Machine-learning estimates for possibly hypothetical materials:

Co and Fe on each other's sites in Co2FeSi (Fm-3m) (charge: 0) was studied in ML-r²SCAN, where its energy cost of swapping two nearby atoms equals 0.67 eV.
Within ML-r²SCAN, a stack with a mixed oxide of praseodymium (50%) and thorium (50%) between amorphous SiO2 and amorphous HfO2 (remark: a learned potential made the glass; this method failed a lab check; the HfO2 is largely crystalline) is found to have a ΔVth of -0.491 V.
Mg9Ti20N30(100) surface (C2) was studied in ML-r²SCAN, where its E_ads(H) from r2SCAN equals -0.44 eV.
Within ML-r²SCAN, SiIr6SeF24 (I4/mmm) is found to have a predicted electronic band gap of 0.00 eV.
Within ML-r²SCAN, Zr2Cr2Hg6PbF29 (C2/m) is found to have a K0 of 51.4 GPa.
Ni4Pd2Au (P21/m) was studied in ML-r²SCAN, where its plasma frequency ωp equals 4.85 eV.
A neutral missing nitrogen atom in V8C3N2 (C2/m) (N-rich chemical potentials) was studied in ML-r²SCAN, where its formation energy E_f equals 2.88 eV.
Within ML-HSE06+SOC, the junction between AlSb and InxAl1−xSb (x = 0.1875), pseudomorphic on In0.125Al0.875Sb(001) (remark: this method failed a lab check) is found to have an Ec(In0.1875Al0.8125Sb) - Ec(AlSb) of 0.07 eV.
Within ML-r²SCAN, a neutral missing palladium atom in Ti6PdSi3 (P21/m) (Pd-rich chemical potentials) is found to have a formation energy E_f of 2.51 eV.
Within ML-HSE06+SOC, the junction between In0.1875Al0.4375Ga0.375As0.375Sb0.625 and InAs, pseudomorphic on GaSb(110) (remark: this method failed a lab check) is found to have an Ev(In0.1875Al0.4375Ga0.375As0.375Sb0.625) - Ev(InAs) of 0.30 eV.
Within ML-r²SCAN, the BeTe(110)–PtIn2 interface is found to have an areal energy density of the interface of 0.88 J/m^2.
Within ML-r²SCAN, crystalline Hf3ZrN4 on top of amorphous ZrO2 (remark: a learned potential made the glass) is found to have an unrelaxed W_sep of 2.94 J/m^2.
the junction between In0.1875Al0.8125As0.6875P0.3125 and ZnS1−xSex (x = 0.75), pseudomorphic on GaAs(001) was studied in ML-HSE06+SOC (remark: this method failed a lab check), where its Ev(In0.1875Al0.8125As0.6875P0.3125) - Ev(ZnS0.25Se0.75) equals 0.53 eV.
ZrNiRhPd (Pmmm) was studied in ML-r²SCAN, where its K0 equals 199 GPa.
Within ML-r2SCAN with HSE06's shift, amorphous (Y2O3)0.61(Nb2O5)0.39 (remark: a learned potential made the glass; this method failed a lab check) is found to have a predicted Tauc band gap of 4.55 eV.
Within ML-r²SCAN, α-FeSi2 on Ga2AsP(001) is found to have an areal energy density of the interface of 1.79 J/m^2.
Y6TeAs2Se3 (C2/m) was studied in ML-r²SCAN, where its plasma frequency ωp equals 3.60 eV.
Within ML-r2SCAN+U, Ba2AgNi3F12 (R3) is found to have an effective mass of holes of 11.8 m0.
Arsenic interstitial migration in BiAsSe3 (R3m) (ion charge: 2, path: the easiest) was studied in ML-r2SCAN+rVV10 on a learned potential's paths, where its Em equals 0.75 eV.
Germanium interstitial migration in SrRh2Ge2 (I4/mmm) (path: the easiest) was studied in ML-r2SCAN on a learned potential's paths, where its Em equals 0.72 eV.
the InP(001)–ZrVSi interface was studied in ML-r2SCAN with HSE06 band edges (remark: this method failed a lab check), where its n-type barrier height equals 0.29 eV.
Within ML-r2SCAN+rVV10 with HSE06 band edges, monolayer Bi2Te3/Sn(100) (remark: this method failed a lab check) is found to have an n-type barrier height of -0.65 eV.
Within ML-DD-RSH-CAM, a sulfur-on-bismuth antisite defect in Bi2Te2S (R-3m) (remark: further charges may be stable) is found to have a (0/−) charge transition level above the VBM of 0.34 eV.
Within ML-HSE, Sc6InNi3Bi5 (Fmmm) is found to have a predicted electronic band gap of 0.00 eV.
Mg4Fe2Hg4P4O21 (P-1) was studied in ML-r2SCAN+U and HSE06, where its ε(0) equals 11.1.
Within ML-r2SCAN+rVV10, Pd16Sb19(11-23) surface (R3) is found to have a γ_surf of 0.96 J/m^2.
amorphous Si43Sc35Y22 oxide was studied in ML-r²SCAN (remark: a learned potential made the glass), where its predicted gap with tail states equals 4.42 eV.
Within ML-DD-RSH-CAM, a nickel substitutional on copper in Cu2Ga2SeS3 (C2) (remark: further charges may be stable) is found to have a (+/0) charge transition level above the VBM of 1.57 eV.
Ag2InBSe4(112) surface (I-4) was studied in ML-r²SCAN, where its valence band maximum below the vacuum level equals 5.61 eV.
Within ML-r2SCAN+rVV10, a Pd(111) coating on NbSi2(0001) (remark: this method failed a lab check) is found to have an ideal work of separation of 4.76 J/m^2.
Cr4Fe5GeO18 (P1) was studied in ML-HSEsol, where its ε(0) equals 20.7.
Within ML-r2SCAN+rVV10, amorphous Y0.73Sc0.27O0.797N0.468 (remark: a learned potential made the glass) is found to have a formation energy per atom of -2.95 eV atom⁻¹.